README: all listed values are machine-learned estimates of what the stated method would give and should not be cited as calculations or measurements. Some random noise has been added.

ML-predicted r2SCAN impurity-modified work of separation for the Li(110)/Nb-ended aluminium diboride-type NbB2(0001) interface after the addition of H at 1/3 monolayer coverage (remark: not checked against measurements): 1.8 J/m².
The predicted work of separation (relaxed, with the impurity staying on whichever surface gives the lower energy) for Cd(0001) in contact with NiGe(111) (MnP structure) across an interface containing C at a coverage of 0.55 ML (remark: not checked against measurements), using ML-predicted r2SCAN, is about 0.1 J/m2.
Property: relaxed separation work; system: Nb(110) on fluorite-type BaF2(110) with 3.7e14 S atoms per square centimetre between them (remark: not checked against measurements); ML-predicted r2SCAN value: 0.2 J/m².
In the case of B at an interstitial site at an interface site in the NiGa/Si(111) stack (remark: an idealized interface), the segregation energy (energy change on moving the dopant from inside the semiconductor to its most stable interface site) from ML-predicted r2SCAN is -3.3 eV.
For reference, the ML-predicted r2SCAN relaxed work of separation (impurity left on the energetically preferred surface) for a film of Au(001) on Si-ended CoSi(111) (FeSi structure) with 3.0e14 atoms/cm² of S at the interface (remark: not checked against measurements) is 1.4 J/m².
In ML-predicted r2SCAN, the segregation energy (energy change on moving the dopant from inside the semiconductor to its most stable interface site) associated with one O atom in an interstitial position at the interface that Si(111) forms with Yb3Ge5 (remark: an idealized interface) is -1.7 eV.
As for TiN(001) in contact with ZrO2(-111) (baddeleyite structure) across an interface containing Cl at an areal density of 6.8 nm^-2 (remark: not checked against measurements), the work of adhesion (energy per area to part the interface into relaxed surfaces, leaving the impurity where the energy is lower) with ML-predicted r2SCAN comes out at 0.1 J/m2.
Question: For the dopant-decorated vacancy P3V in Ge (Fd-3m) after capturing the B_i defect (remark: all defects neutral), what is the stepwise interstitial binding energy in ML-predicted HSE06? Answer: 3.6 eV.
For reference, the ML-predicted r2SCAN interfacial segregation energy for Ti at an interstitial site at the buried interface of PdTe-covered SiGe(001) (remark: an idealized interface) is -2.4 eV.
We consider interstitial Ti in the first coordination shell of Te occupying one Ge site in germanium, for which the ML-predicted HSE06 defect-pair binding energy (all species neutral, positive for attraction) is 0.74 eV.
Density functional theory with ML-predicted r2SCAN puts the bulk-to-interface transfer energy (dopant energy at the best interface site minus that in the semiconductor) for Al substituting for Si at the plane of contact between NbPt2 and Si(111) (remark: an idealized interface) at -1.7 eV.
The predicted interfacial work of separation (both surfaces relaxed, impurity retained by the one that binds it more strongly) for the In(101)/rutile-type MgF2(110) interface after the addition of F at an areal density of 8.1 nm^-2 (remark: not checked against measurements), using ML-predicted r2SCAN, is 0.73 J/m².
The ML-predicted r2SCAN number for the bulk-to-interface segregation energy of interstitial Ru sitting between the Ru (hcp) film and the Si(111) surface (remark: an idealized interface) is about -2.76 eV.
Property: work of separation (relaxed separated slabs minus the joined interface, per unit area, with the impurity on its preferred side); system: the RuAl(110)/rhombohedral oxyfluoride-type YOF(0001) boundary decorated with 9.1 atoms of N per square nanometre (remark: not checked against measurements); ML-predicted r2SCAN value: 0.0 J/m².
In ML-predicted r2SCAN, the interfacial work of separation (both surfaces relaxed, impurity retained by the one that binds it more strongly) associated with TiN(001) deposited over Zr at a coverage of 0.38 ML on Fe2P-type Pd2Si(11-21) (remark: not checked against measurements) is about 2.7 J/m2.
This section concerns the first-neighbour pair formed by one Bi atom in place of a host Hf atom and the V_Hf defect in polar orthorhombic HfO2, whose binding energy (drop in energy from two distant neutral defects to one neutral pair) in ML-predicted HSE06 is 3.5 eV.
ML-predicted HSE06 puts the interstitial-to-cluster binding energy for a complex of one vacancy and two B on adjoining lattice sites in silicon after capturing vanadium at an interstitial site (remark: all defects neutral) at 3.81 eV.
